At the ML-r²SCAN with HSE06 band edges level, sulfur-site nitrogen (N(S)) in SrSnS3 (#62) (remark: further charges may be stable) shows a transition level above valence band (0/-1) of 0.8 eV.
At the ML-hybrid DFT (HSE06) level, a rhodium-on-zinc antisite defect (Rh(Zn)) in ZnRh2Se4 (#227) (remark: further charges may be stable) shows a transition level above valence band (0/-1) of 0.9 eV.
According to ML-DD-RSH-CAM, calcium-site lithium (Li(Ca)) in Ca2ZrTiSi2O10 (#2) (remark: further charges may be stable) has a transition level above valence band (0/-1) of 2.4 eV.
At the ML-hybrid DFT (HSE06) level, a substitutional Mn impurity at the Y site in yttrium gallium garnet (Ga$_5$Y$_3$O$_{12}$) (remark: further charges may be stable) shows a transition level above valence band (0/-1) of 2.0 eV.
At the ML-DD-RSH-CAM level, a silicon monovacancy (V(Si)) in Ge3Si13 (#1) (remark: further charges may be stable) shows a transition level above valence band (0/-1) of 0.7 eV.
At the ML-hybrid DFT (HSE06) level, oxygen-site fluorine (F(O)) in BeB2O4 (#108) (remark: further charges may be stable) shows a transition level above valence band (0/-1) of 6.4 eV.
At the ML-r²SCAN with HSE06 band edges level, W on Nb's site in NaNb2O4(AsO4) (P21/c) (remark: further charges may be stable) shows a transition level above valence band (0/-1) of 4.0 eV.
At the ML-r²SCAN with HSE06 band edges level, a nitrogen-on-boron antisite defect (N(B)) in Sr2CaBN3 (#123) (remark: further charges may be stable) shows a transition level above valence band (0/-1) of 1.4 eV.
At the ML-r²SCAN with HSE06 band edges level, a sulfur monovacancy (V(S)) in Mg3CdS4 (#215) (remark: further charges may be stable) shows a transition level above valence band (0/-1) of 3.9 eV.
According to ML-hybrid DFT (HSE06), Fe on Sc's site in SrSc2Ga2O7 (F222) (remark: further charges may be stable) has a transition level above valence band (0/-1) of 3.2 eV.
According to ML-hybrid DFT (HSE06), aluminum-site magnesium (Mg(Al)) in La3BeAlS7 (#173) (remark: further charges may be stable) has a transition level above valence band (0/-1) of 0.1 eV.
According to ML-r²SCAN+rVV10 with HSE06 band edges, zinc-site strontium (Sr(Zn)) in CdZnSe2 (#139) (remark: further charges may be stable) has a transition level above valence band (0/-1) of 1.7 eV.
According to ML-r²SCAN with HSE06 band edges, the hydrogen interstitial (H(i)) in TiSiSe4 (#216) (remark: further charges may be stable) has a transition level above valence band (0/-1) of 1.2 eV.
At the ML-hybrid DFT (HSE06) level, selenium-site bromine (Br(Se)) in ScPSe3O (#2) (remark: further charges may be stable) shows a transition level above valence band (0/-1) of 1.4 eV.
At the ML-r²SCAN+rVV10 with HSE06 band edges level, zinc-site lithium (Li(Zn)) in CdZn3Te4 (#215) (remark: further charges may be stable) shows a transition level above valence band (0/-1) of 0.1 eV.
At the ML-r²SCAN with HSE06 band edges level, a calcium-on-zirconium antisite defect (Ca(Zr)) in CaZrS3 (calcium zirconium sulfide) (#62) (remark: further charges may be stable) shows a transition level above valence band (0/-1) of 0.2 eV.
At the ML-hybrid DFT (HSE06) level, a scandium monovacancy (V(Sc)) in Mg6Sc5Be4Ag5Se20 (#1) (remark: further charges may be stable) shows a transition level above valence band (0/-1) of 0.4 eV.
At the ML-hybrid DFT (HSE06) level, iridium-site manganese (Mn(Ir)) in Ir2O(CN2) (#56) (remark: further charges may be stable) shows a transition level above valence band (0/-1) of 0.4 eV.
According to ML-hybrid DFT (HSE06), arsenic-site germanium (Ge(As)) in SrCaAg2As2 (#164) (remark: further charges may be stable) has a transition level above valence band (0/-1) of 0.0 eV.
At the ML-r²SCAN with HSE06 band edges level, oxygen-site bromine (Br(O)) in CaMg(CO3)2 (calcium magnesium carbonate) (#148) (remark: further charges may be stable) shows a transition level above valence band (0/-1) of 4.7 eV.
At the ML-r²SCAN with HSE06 band edges level, a native aluminum interstitial (Al(i)) in InAl3N4 (#6) (remark: further charges may be stable) shows a transition level above valence band (0/-1) of 3.7 eV.
According to ML-r²SCAN with HSE06 band edges, magnesium-site iridium (Ir(Mg)) in MgAl2O4 (magnesium aluminate) (#227) (remark: further charges may be stable) has a transition level above valence band (0/-1) of 6.0 eV.
At the ML-r²SCAN+rVV10 with HSE06 band edges level, a rubidium monovacancy (V(Rb)) in RbLaSe2 (#166) (remark: further charges may be stable) shows a transition level above valence band (0/-1) of 0.4 eV.
According to ML-r²SCAN with HSE06 band edges, barium-site scandium (Sc(Ba)) in BaMgAsF (#129) (remark: further charges may be stable) has a transition level above valence band (0/-1) of 2.2 eV.
According to ML-hybrid DFT (HSE06), a boron monovacancy (V(B)) in B2S3 (boron sulfide) (#2) (remark: further charges may be stable) has a transition level above valence band (0/-1) of 1.2 eV.
According to ML-hybrid DFT (HSE06), P on Se's site in Ca2Zn2O2SeS (P3m1) (remark: further charges may be stable) has a transition level above valence band (0/-1) of 0.9 eV.
At the ML-r²SCAN with HSE06 band edges level, C on P's site in GaAlP2 (I-42d) (remark: further charges may be stable) shows a transition level above valence band (0/-1) of 0.0 eV.
At the ML-r²SCAN with HSE06 band edges level, fluorine-site sulfur (S(F)) in GaB2O4F (#145) (remark: further charges may be stable) shows a transition level above valence band (0/-1) of 3.6 eV.
According to ML-r²SCAN+rVV10 with HSE06 band edges, an indium monovacancy (V(In)) in LiInP2Se6 (#163) (remark: further charges may be stable) has a transition level above valence band (0/-1) of 0.6 eV.
According to ML-DD-RSH-CAM, Li vacancy in Li2GaAlSe4 (I-4) (remark: further charges may be stable) has a transition level above valence band (0/-1) of 0.9 eV.
According to ML-DD-RSH-CAM, a selenium-on-zinc antisite defect (Se(Zn)) in ZnSe (zinc selenide) (#216) (remark: further charges may be stable) has a transition level above valence band (0/-1) of 2.2 eV.
At the ML-hybrid DFT (HSE06) level, tellurium-site nitrogen (N(Te)) in CdZnTe2 (#115) (remark: further charges may be stable) shows a transition level above valence band (0/-1) of 0.0 eV.